Q: What does ML-r²SCAN give for Ba₂Sn₇Au₇ (space group Ima2, no. 46)?
A: The Fermi velocity v_F (rms) is 5.5 ×10⁵ m/s.

Q: What does ML-r²SCAN give for Ni₆MoN₄ (space group Cm, no. 8)?
A: The Fermi velocity v_F (rms) is 2.0 ×10⁵ m/s.

Q: What does ML-r2SCAN+rVV10 give for Al2AuSbTe4 (space group P2/m)?
A: The Fermi velocity v_F (rms) is 5.9 ×10⁵ m/s.

Q: What does ML-r²SCAN give for Pu₃Pd₄ (space group R3̄, no. 148)?
A: The Fermi velocity v_F (rms) is 1.8 ×10⁵ m/s.

Task: estimate the ML-r²SCAN result for CaMg₂MnP₄ (space group Pmn2₁, no. 31).
Answer: Fermi velocity v_F (rms) 1.9 ×10⁵ m/s

Task: estimate the ML-r2SCAN+rVV10 result for Sr₂AgGaN (space group P2₁/m, no. 11).
Answer: Fermi velocity v_F (rms) 4.8 ×10⁵ m/s

Task: estimate the ML-r²SCAN result for Ti₁₀Si₇ (space group P3̄1m, no. 162).
Answer: Fermi velocity v_F (rms) 2.3 ×10⁵ m/s

Q: What does ML-r²SCAN give for Y₄GeSb₂S (space group P2/m, no. 10)?
A: The Fermi velocity v_F (rms) is 5.7 ×10⁵ m/s.

Q: What does ML-r2SCAN+rVV10 give for SbTe (space group Pm, no. 6)?
A: The Fermi velocity v_F (rms) is 3.9 ×10⁵ m/s.

Task: estimate the ML-r²SCAN result for HfRuMg (space group P6̄2m, no. 189).
Answer: Fermi velocity v_F (rms) 3.4 ×10⁵ m/s

Task: estimate the ML-r²SCAN result for Ac₈N (space group I4/mmm, no. 139).
Answer: Fermi velocity v_F (rms) 3.2 ×10⁵ m/s

Task: estimate the ML-r²SCAN result for SrIn₄Sn (space group P6/mmm, no. 191).
Answer: Fermi velocity v_F (rms) 9 ×10⁵ m/s

Q: What does ML-r²SCAN give for Hf8ZnAg3Mo4 (space group P4/mmm)?
A: The Fermi velocity v_F (rms) is 3.7 ×10⁵ m/s.

Q: What does ML-r²SCAN give for Ti₂BeSi₂ (space group C2/m, no. 12)?
A: The Fermi velocity v_F (rms) is 3.5 ×10⁵ m/s.

Task: estimate the ML-r2SCAN+rVV10 result for BaSb₃Se₆ (space group P2₁/m, no. 11).
Answer: Fermi velocity v_F (rms) 2.4 ×10⁵ m/s

Q: What does ML-r²SCAN give for CaPt₅Sn₂ (space group Immm, no. 71)?
A: The Fermi velocity v_F (rms) is 5.4 ×10⁵ m/s.

Task: estimate the ML-r2SCAN+rVV10 result for Ba₂ZnGaN (space group P2₁/m, no. 11).
Answer: Fermi velocity v_F (rms) 3.5 ×10⁵ m/s

Q: What does ML-r²SCAN give for Fr2KCdF6 (space group P21/c)?
A: The Fermi velocity v_F (rms) is 0.65 ×10⁵ m/s.

Task: estimate the ML-r²SCAN result for SrNi₆In₆ (space group Immm, no. 71).
Answer: Fermi velocity v_F (rms) 3.7 ×10⁵ m/s

Q: What does ML-r²SCAN give for V₃Cr₂Ga (space group P4/mmm, no. 123)?
A: The Fermi velocity v_F (rms) is 2.4 ×10⁵ m/s.

Q: What does ML-r²SCAN give for Y₃Se₄In₂Ge₂ (space group Immm, no. 71)?
A: The Fermi velocity v_F (rms) is 6.2 ×10⁵ m/s.

Task: estimate the ML-r²SCAN result for Ba₂Ni₃PtSb₄ (space group P4̄m2, no. 115).
Answer: Fermi velocity v_F (rms) 4.4 ×10⁵ m/s

Task: estimate the ML-r²SCAN result for Ca₂Pd₃Ga₉ (space group C2/c, no. 15).
Answer: Fermi velocity v_F (rms) 6.5 ×10⁵ m/s

Q: What does ML-r2SCAN+rVV10 give for RuGe₂ (space group P1̄, no. 2)?
A: The Fermi velocity v_F (rms) is 2.8 ×10⁵ m/s.